{"formula": "Li3La3Nb3AlIn2N12", "sg": "P-1", "xc": "ML-r²SCAN", "valence band DOS mass [m₀]": 2.58}
{"formula": "MgCrO4", "sg": "C2/m", "xc": "ML-r²SCAN+U", "valence band DOS mass [m₀]": 8.3}
{"formula": "S10Ca16Br2O8Pd", "sg": "P1", "xc": "ML-r²SCAN+rVV10", "valence band DOS mass [m₀]": 7.0}
{"formula": "Li2SeBr6", "sg": "R-3", "xc": "ML-r²SCAN+rVV10", "valence band DOS mass [m₀]": 9.0}
{"formula": "CsLi3Mn2Br2F10", "sg": "C2/m", "xc": "ML-r²SCAN+U", "valence band DOS mass [m₀]": 6.4}
{"formula": "BaLa2MnO5", "sg": "I4/mcm", "xc": "ML-r²SCAN+U", "valence band DOS mass [m₀]": 10.3}
{"formula": "Sb9H11NO3S", "sg": "P21/m", "xc": "ML-r²SCAN+rVV10", "valence band DOS mass [m₀]": 1.72}
{"formula": "KZnIBr2", "sg": "P63mc", "xc": "ML-r²SCAN+rVV10", "valence band DOS mass [m₀]": 3.46}
{"formula": "Ca2Y2MgTi3O12", "sg": "P1", "xc": "ML-r²SCAN", "valence band DOS mass [m₀]": 6.2}
{"formula": "Lu4SnGe11At4", "sg": "P3", "xc": "ML-r²SCAN+rVV10", "valence band DOS mass [m₀]": 1.12}
{"formula": "TlFe2RhF8", "sg": "R-3", "xc": "ML-r²SCAN+U+rVV10", "valence band DOS mass [m₀]": 18.1}
{"formula": "HgInAlSe4", "sg": "I-4", "xc": "ML-r²SCAN+rVV10", "valence band DOS mass [m₀]": 2.15}
{"formula": "La4Se7S", "sg": "P1", "xc": "ML-r²SCAN", "valence band DOS mass [m₀]": 1.23}
{"formula": "As2TeS2", "sg": "R3m", "xc": "ML-r²SCAN+rVV10", "valence band DOS mass [m₀]": 2.23}
{"formula": "Ca5Sb4P4", "sg": "C2/m", "xc": "ML-r²SCAN", "valence band DOS mass [m₀]": 0.89}
{"formula": "CaCu4O8", "sg": "R-3m", "xc": "ML-r²SCAN+U", "valence band DOS mass [m₀]": 8.2}